{"compound": "cubic LaMg₂(111) on top of tetragonal molybdenum disilicide (001)", "method": "ML-r2SCAN+rVV10", "remark": "this method failed a lab check", "ideal work of separation [J/m²]": 2.9}
{"compound": "rhombohedral Bi₃Se₄(0001) on top of rock-salt lithium fluoride (100)", "method": "ML-r2SCAN+rVV10", "remark": "this method failed a lab check", "ideal work of separation [J/m²]": 0.2}
{"compound": "P63mc MgTe(11-20) on Fm-3m K2SnCl6(111)", "method": "ML-r2SCAN+rVV10", "remark": "this method failed a lab check", "ideal work of separation [J/m²]": 0.3}
{"compound": "rock-salt sodium iodide (110) on top of Chevrel-phase Mo₃Te₄(101̄1)", "method": "ML-r2SCAN+rVV10", "remark": "this method failed a lab check", "ideal work of separation [J/m²]": 0.4}
{"compound": "I-43d Cu15Si4(100) on P6/mmm YSi2(11-20)", "method": "ML-r2SCAN+rVV10", "remark": "this method failed a lab check", "ideal work of separation [J/m²]": 2.3}
{"compound": "columbite calcium metaniobate (010) on top of cubic strontium oxide (100)", "method": "ML-r2SCAN+rVV10", "remark": "this method failed a lab check", "ideal work of separation [J/m²]": 1.1}
{"compound": "rock-salt lanthanum bismuthide (100) on top of tetragonal Ba₃In₂O₆(001)", "method": "ML-r2SCAN+rVV10", "remark": "this method failed a lab check", "ideal work of separation [J/m²]": 0.9}
{"compound": "cubic germanium(100) on top of β-SiB₃(110)", "method": "ML-r2SCAN+rVV10", "remark": "this method failed a lab check", "ideal work of separation [J/m²]": 2.2}
{"compound": "F-43m SiGe(110) on F-43m CdTe(110)", "method": "ML-r2SCAN+rVV10", "remark": "this method failed a lab check", "ideal work of separation [J/m²]": 0.9}
{"compound": "cubic sodium selenide (110) on top of orthorhombic Rb₂PtS₂(011), fit 3", "method": "ML-r2SCAN+rVV10", "remark": "this method failed a lab check", "ideal work of separation [J/m²]": 0.4}
{"compound": "Pnma LaLuO3(100) on Pnnm InS(100)", "method": "ML-r2SCAN+rVV10", "remark": "this method failed a lab check", "ideal work of separation [J/m²]": 0.8}
{"compound": "orthorhombic platinum silicide (011) on top of rosiaite-type lead metaantimonate (101̄1)", "method": "ML-r2SCAN+rVV10", "remark": "this method failed a lab check", "ideal work of separation [J/m²]": 2.0}
{"compound": "cubic gallium arsenide (100) on top of cubic gallium arsenide (111)B, fit 2", "method": "ML-r2SCAN+rVV10", "remark": "this method failed a lab check", "ideal work of separation [J/m²]": 2.7}
{"compound": "orthorhombic zirconium digermanide (010) on top of rhombohedral aluminum carbide (0001)", "method": "ML-r2SCAN+rVV10", "remark": "this method failed a lab check", "ideal work of separation [J/m²]": 1.3}
{"compound": "Fm-3m CoSi2(111) on Fm-3m MgO(100), fit 2", "method": "ML-r2SCAN+rVV10", "remark": "this method failed a lab check", "ideal work of separation [J/m²]": 0.7}
{"compound": "cubic titanium nitride (100) on top of trigonal nickel ditelluride (0001)", "method": "ML-r2SCAN+rVV10", "remark": "this method failed a lab check", "ideal work of separation [J/m²]": 1.0}
{"compound": "orthorhombic nickel germanide (001) on top of titanium dioxide (101) [I4₁/amd]", "method": "ML-r2SCAN+rVV10", "remark": "this method failed a lab check", "ideal work of separation [J/m²]": 0.9}
{"compound": "fcc silver(111) on top of tetragonal copper gallium diselenide (101)", "method": "ML-r2SCAN+rVV10", "remark": "this method failed a lab check", "ideal work of separation [J/m²]": 1.0}
{"compound": "hexagonal ruthenium(0001) on top of cubic ErNiSb(110)", "method": "ML-r2SCAN+rVV10", "remark": "this method failed a lab check", "ideal work of separation [J/m²]": 3.3}
{"compound": "P63/mmc Zr(10-10) on Pm-3m LaAlO3(110)", "method": "ML-r2SCAN+rVV10", "remark": "this method failed a lab check", "ideal work of separation [J/m²]": 2.2}
{"compound": "Pm-3m LaSn3(111) on I-42d CuInS2(103)", "method": "ML-r2SCAN+rVV10", "remark": "this method failed a lab check", "ideal work of separation [J/m²]": 1.1}
{"compound": "rhombohedral RbSmSe₂(101̄4) on top of hexagonal copper aluminum oxide (112̄0)", "method": "ML-r2SCAN+rVV10", "remark": "this method failed a lab check", "ideal work of separation [J/m²]": 0.8}
{"compound": "hexagonal Zr₅Si₃(101̄0) on top of cubic germanium telluride (100)", "method": "ML-r2SCAN+rVV10", "remark": "this method failed a lab check", "ideal work of separation [J/m²]": 2.7}
{"compound": "cubic yttrium dodecaboride (110) on top of β-YSF(101̄0)", "method": "ML-r2SCAN+rVV10", "remark": "this method failed a lab check", "ideal work of separation [J/m²]": 1.0}
{"compound": "orthorhombic Ta₃S₂(010) on top of cubic copper tantalum selenide (110)", "method": "ML-r2SCAN+rVV10", "remark": "this method failed a lab check", "ideal work of separation [J/m²]": 0.5}
{"compound": "cubic barium selenide (100) on top of cubic YZn(100)", "method": "ML-r2SCAN+rVV10", "remark": "this method failed a lab check", "ideal work of separation [J/m²]": 1.0}
{"compound": "hexagonal YGa₂(0001) on top of cubic lanthanum aluminate (110)", "method": "ML-r2SCAN+rVV10", "remark": "this method failed a lab check", "ideal work of separation [J/m²]": 2.0}
{"compound": "R-3c TeO3(0001) on Fm-3m Pt(110)", "method": "ML-r2SCAN+rVV10", "remark": "this method failed a lab check", "ideal work of separation [J/m²]": 2.9}
{"compound": "β′-TaRu(110) on top of trigonal tin disulfide (0001)", "method": "ML-r2SCAN+rVV10", "remark": "this method failed a lab check", "ideal work of separation [J/m²]": 3.4}
{"compound": "hexagonal tantalum diboride (0001) on top of cubic vanadium nitride (100)", "method": "ML-r2SCAN+rVV10", "remark": "this method failed a lab check", "ideal work of separation [J/m²]": 3.6}
{"compound": "Im-3m Nb(110) on I4/mmm TiH2(101)", "method": "ML-r2SCAN+rVV10", "remark": "this method failed a lab check", "ideal work of separation [J/m²]": 3.3}
{"compound": "Fm-3m Fe3Si(110) on Pm-3m ScF3(110)", "method": "ML-r2SCAN+rVV10", "remark": "this method failed a lab check", "ideal work of separation [J/m²]": 0.7}